Estimates for ideal, clean interfaces

P42/mnm V8N(110) on R-3m RbLuS2(10-14) by ML-predicted r2SCAN+rVV10 (remark: this method failed a lab check: work of separation) => work of separation (WoS) 1.31 J/m2
cubic ZrMo₂(111) deposited on cubic InSb(111)B by ML-predicted r2SCAN+rVV10 (remark: this method failed a lab check: work of separation) => work of separation (WoS) 3.27 J/m2
orthorhombic Si₂N₂O(010) deposited on cubic RbCl(100) by ML-predicted r2SCAN+rVV10 => work of separation (WoS) 1.41 J/m2
hexagonal Mg(0001) deposited on trigonal SiO₂(10-10) by ML-predicted r2SCAN+rVV10 (remark: this method failed a lab check: work of separation) => work of separation (WoS) 2.65 J/m2
P-3m1 TiTe2(0001) on F-43m GaN(100) by ML-predicted r2SCAN+rVV10 (remark: this method failed a lab check: work of separation) => work of separation (WoS) 0.65 J/m2
trigonal AlPO₄(0001) deposited on orthorhombic Ca₃VN₃(010) by ML-predicted r2SCAN+rVV10 => work of separation (WoS) 2.45 J/m2
Pm-3m RuAl(100) on P2/c YTaO4(010) by ML-predicted r2SCAN+rVV10 (remark: this method failed a lab check: work of separation) => work of separation (WoS) 1.39 J/m2
tetragonal Y₂BiO₂(103) deposited on β-WP₂(111) by ML-predicted r2SCAN+rVV10 => work of separation (WoS) 1.54 J/m2
CsCl-type NdZn(100) deposited on tetragonal NbPd₃(001) by ML-predicted r2SCAN+rVV10 => work of separation (WoS) 3.56 J/m2
orthorhombic Co₂Si(100) deposited on orthorhombic IrGe(011) by ML-predicted r2SCAN+rVV10 => work of separation (WoS) 3.56 J/m2
fcc Rh(100) deposited on rhombohedral Ba₃Nb₂O₈(01-12) by ML-predicted r2SCAN+rVV10 (remark: this method failed a lab check: work of separation) => work of separation (WoS) 0.99 J/m2
rhombohedral Y₂C(0001) deposited on hexagonal Cd(0001) by ML-predicted r2SCAN+rVV10 => work of separation (WoS) 2 J/m2
R32 Ni3S2(21-31) on P63/mmc NiAs(10-10) by ML-predicted r2SCAN+rVV10 => work of separation (WoS) 1 J/m2
fcc Ag(100) deposited on body-centered tetragonal In(001) by ML-predicted r2SCAN+rVV10 => work of separation (WoS) 1.7 J/m2
Fd-3m NdMg2(100) on P3121 BaZnO2(01-12) by ML-predicted r2SCAN+rVV10 (remark: this method failed a lab check: work of separation) => work of separation (WoS) 1.85 J/m2
rock-salt KH(110) deposited on orthorhombic InGaN₂(110) [wurtzite (10-10)] by ML-predicted r2SCAN+rVV10 => work of separation (WoS) 1.44 J/m2
orthorhombic SrRuO₃(010) deposited on trigonal Ta₂C(01-11) by ML-predicted r2SCAN+rVV10 => work of separation (WoS) 4.48 J/m2
tetragonal Mn₂Au(001) deposited on cubic FeNi₃(100) by ML-predicted r2SCAN+rVV10 => work of separation (WoS) 4.3 J/m2
cubic FeSi(100) deposited on cubic PbS(100) by ML-predicted r2SCAN+rVV10 => work of separation (WoS) 1.9 J/m2
Fd-3m ZrW2(110) on R-3m LiRhO2(0001) by ML-predicted r2SCAN+rVV10 (remark: this method failed a lab check: work of separation) => work of separation (WoS) 1.86 J/m2
rhombohedral Ni₃S₂(01-12) deposited on orthorhombic SrRuO₃(100) by ML-predicted r2SCAN+rVV10 => work of separation (WoS) 2.45 J/m2
fcc Pd(110) deposited on tetragonal InGaSb₂(100) [zincblende (110)] by ML-predicted r2SCAN+rVV10 (remark: this method failed a lab check: work of separation) => work of separation (WoS) 2.9 J/m2
CsCl-type TbZn(111) deposited on trigonal Ti₃O(0001) by ML-predicted r2SCAN+rVV10 => work of separation (WoS) 3.25 J/m2
hexagonal Pd₂Si(10-10) deposited on SiC(111)B [F-43m] by ML-predicted r2SCAN+rVV10 (remark: this method failed a lab check: work of separation) => work of separation (WoS) 3.55 J/m2